Surrogate-model predictions

monoclinic HfO2, interstitial H next to interstitial Na by surrogate HSE06 -> pair binding energy for a Fermi level at the conduction band's bottom 0.19 eV
In0.5Ga0.5As, with In and Ga in alternate (001) planes (the real alloy is mostly random), Re_Ga substitutional defect directly beside substitutional Zn on the Ga site by ML-estimated HSE06 -> neutral complex dissociation energy 0.74 eV
InGaZnO4 in P2/m, Cd_Zn-P_O complex, an ordered alloy by estimated HSE06 -> energy lowering upon pairing, Cd_Zn(0) + P_O(+1) → Cd_Zn–P_O(+1) 0.18 eV
diamond, one Li atom in an interstitial position immediately neighbouring substitutional Sn on the C site by ML-predicted HSE06 (remark: shallow levels aren't counted) -> ε(0/-1) referenced to the valence band edge 4.04 eV
wurtzite BeO in P63mc, first-neighbour pair formed by one Ta atom in place of a host Be atom and La at a site normally held by Be by ML-estimated HSE06 -> neutral-state association energy 2.39 eV
zinc-blende CdTe, interstitially diffusing Ta, q = +3 by ML-predicted r2SCAN -> rate-limiting migration barrier 1.32 eV
cubic BAs, one S atom in place of a host As atom immediately neighbouring the Sn-on-B substitution by estimated HSE06 -> complex binding energy, S_As(-1) + Sn_B(+1) → S_As–Sn_B(0) 1.42 eV
hexagonal La2O3, S on O's site next to Si on O's site by ML-estimated HSE06 -> binding energy (positive if they attract) (Fermi level at the conduction band's bottom) 0.42 eV
SiGe, ordered as zinc blende (the real alloy is random), B on Ge's site next to S on Si's site by ML-estimated HSE06 -> reaction energy gain for B_Ge(-1) + S_Si(+1) → B_Ge–S_Si(0) 0.39 eV
zinc-blende ZnS in F-43m, nearest-neighbor pair of Si at a Zn site and Ga replacing a Zn atom by ML-predicted HSE06 (remark: shallow levels aren't counted) -> thermodynamic +1/-1 level above the valence band 3.1 eV
bixbyite In2O3, C-on-In substitution paired with one F atom in an interstitial position at nearest-neighbour distance by ML-estimated HSE06 -> binding energy (positive if they attract) (Fermi level at mid-gap) 1.1 eV
zinc-blende GaAs in F-43m, Cl_As-S_As complex by surrogate HSE06 -> binding energy (positive if they attract) (Cl_As(0) + S_As(+1) → Cl_As–S_As(+1)) 0.34 eV
litharge-type SnO, interstitial Fe atoms in the +2 charge state by surrogate r2SCAN -> hopping barrier for long-range diffusion 0.67 eV
AlN, +1 state of the Fe interstitial, wurtzite by surrogate r2SCAN -> migration enthalpy 1.27 eV
Al2O3, Li_Al with a neighbouring V_Al in the -5 charge state, corundum by estimated HSE06 -> migration barrier 2.16 eV
bulk 2H-WS2, single Co interstitial as a nearest neighbour of a single N atom replacing S by estimated HSE06 -> binding energy at E_F = the conduction band's bottom 0.62 eV